Estimates only: a machine-learned model predicted what each named method would give, and no value below is a calculation or measurement. Some random noise has been added.

As for NiAl(110)/TaB(111) (CrB structure) with 9.0 atoms of B per square nanometre between film and substrate (remark: this method has passed no lab check, and failed one on pairs that react), the relaxed separation energy per unit area with ML-predicted r2SCAN+rVV10 comes out at 3.5 J/m².
The ML-predicted r2SCAN+rVV10 number for the relaxed work of separation (cost per unit area of detaching the film, with the impurity on the more favourable face) of Ni(001) in contact with TiO2-ended SrTiO3(001) (cubic perovskite structure) across an interface containing F impurities at 6.6e14 cm⁻² (remark: this method failed a lab check: a work of adhesion's change between two substrates) is about 1.05 J/m².
This section concerns a film of Sb(0001) on V-ended SrVO3(001) (cubic perovskite structure) with 1/2 ML of N at the interface (remark: this method has passed no lab check, and failed one on pairs that react), whose work of separation in ML-predicted r2SCAN+rVV10 is 1.0 J/m².
Estimated relaxed adhesion energy (work per area to split the interface, minimized over which surface keeps the impurity) for the Sn(100)/LiNbO3(11-20) (lithium niobate structure) stack with C at 1/3 monolayer coverage between the layers (remark: not checked against measurements) (ML-predicted r2SCAN): about 0.5 J/m2.
In the ML-predicted r2SCAN description of the Pb(001)/calcium hexaboride-type LaB6(111) stack with 5.4 H atoms per square nanometre between the layers (remark: not checked against measurements), the relaxed work of separation (cost per unit area of detaching the film, with the impurity on the more favourable face) is about 0.1 J/m2.
We report the ML-predicted r2SCAN+rVV10 relaxed separation energy per unit area for the Sn(100)/zircon-type ZrSiO4(100) interface after the addition of 12.6 atoms of F per square nanometre (remark: this method failed a lab check: a work of adhesion's change between two substrates) as 1.1 J/m².
At the ML-predicted r2SCAN+rVV10 level, the work of separation (relaxed separated slabs minus the joined interface, per unit area, with the impurity on its preferred side) for the interface between Tl(0001) and lithium niobate-type LiTaO3(10-10) containing F at 1.56 monolayer coverage (remark: this method failed a lab check: a work of adhesion's change between two substrates) is 0.92 J/m².
Checked the ML-predicted r2SCAN+rVV10 relaxed interfacial work of separation for CuAu(101) on ZnF2(110) (rutile structure) with C impurities at 6.5e14 cm⁻² where the two meet (remark: this method failed a lab check: a work of adhesion's change between two substrates) and got 0.6 J/m2.
For the work of separation (relaxed separated slabs minus the joined interface, per unit area, with the impurity on its preferred side) of rhombohedral perovskite-type LaAlO3(10-14) covered first with Mg at an areal density of 12.3 nm^-2 and then with Ag(111) (remark: this method failed a lab check: a work of adhesion's change between two substrates), ML-predicted r2SCAN+rVV10 yields about 1.4 J/m2.
The ML-predicted r2SCAN work of separation (relaxed, with the impurity staying on whichever surface gives the lower energy) for O-ended PdCoO2(0001) (delafossite structure) covered first with 12.5 atoms/nm² of B and then with Rh(111) (remark: not checked against measurements) is 3.9 J/m2.
